{"formula": "SnRu2PbS7", "sg": "P-6m2", "xc": "ML-r2SCAN meta-GGA", "estimated bandgap energy [eV]": 0.00}